ML estimates for known or invented materials.

| formula | space group | functional | imaginary part of the interband dielectric function at 1 eV |
|---|---|---|---|
| ScSiGaPt | Pmmm | ML-DFT-r2SCAN | 26.9 |
| GeNb8Ru12Si3 | P-62m, #189 | ML-DFT-r2SCAN | 31.0 |
| F2FeNb | P21/c, #14 | ML-r2SCAN+rVV10 | 8.7 |
| Au2Y3Zn9 | Pba2, #32 | ML-DFT-r2SCAN | 43.6 |